Properties predicted by machine learning for possibly hypothetical materials:

crystal  theory  remark  estimated optical band gap E_g from the Tauc plot [eV]
amorphous Ga67Al19Ta14 oxide  ML-r2SCAN with HSE06's shift  a learned potential made the glass; this method failed a lab check  4.35
amorphous Hf49Pt38La13 oxide  ML-r2SCAN with HSE06's shift  a learned potential made the glass; this method failed a lab check  4.07
amorphous 52La₂O₃·48Nb₂O₅  ML-r2SCAN with HSE06's shift  a learned potential made the glass; this method failed a lab check  4.66
amorphous Ta62Zr24Sc14 oxide  ML-r2SCAN with HSE06's shift  a learned potential made the glass; this method failed a lab check  4.77
amorphous Hf66Ga17Zr17 oxide  ML-r2SCAN with HSE06's shift  a learned potential made the glass; this method failed a lab check  5.28
amorphous Hf₃₂Te₆₈  ML-r2SCAN with HSE06's shift  a learned potential made the glass; this method failed a lab check  1.44
amorphous Zn33Co24Si23Ga20 oxide  ML-r2SCAN with HSE06's shift  a learned potential made the glass; this method failed a lab check  3.89
amorphous Si₀.₆₂B₀.₁₇Y₀.₁₁Al₀.₁O₁.₄₇₉N₀.₂₂₁  ML-r2SCAN with HSE06's shift  a learned potential made the glass; this method failed a lab check  5.80
amorphous 64Al₂O₃·26Y₂O₃·10Ta₂O₅  ML-r2SCAN with HSE06's shift  a learned potential made the glass; this method failed a lab check  5.39
amorphous (TiO₂)₀.₈₇₆(Nb₂O₅)₀.₀₇₉(Ta₂O₅)₀.₀₄₅  ML-r2SCAN with HSE06's shift  a learned potential made the glass; this method failed a lab check  4.04
amorphous 73.4SiO₂·26.6In₂O₃  ML-r2SCAN with HSE06's shift  a learned potential made the glass; this method failed a lab check  3.83
amorphous Hf41Ti37Si22 oxide  ML-r2SCAN with HSE06's shift  a learned potential made the glass; this method failed a lab check  4.34
amorphous 73.1ZrO₂·14.3Bi₂O₃·12.6TeO₂  ML-r2SCAN with HSE06's shift  a learned potential made the glass; this method failed a lab check  3.90
amorphous P₁₁Se₇₇S₁₂  ML-r2SCAN with HSE06's shift  a learned potential made the glass; this method failed a lab check  1.54
amorphous Ge₁₃Sb₃₂Te₃₉Se₁₆  ML-r2SCAN with HSE06's shift  a learned potential made the glass; this method failed a lab check  0.67
amorphous Ge₂₈Sb₂₃S₄₉  ML-r2SCAN with HSE06's shift  a learned potential made the glass; this method failed a lab check  0.96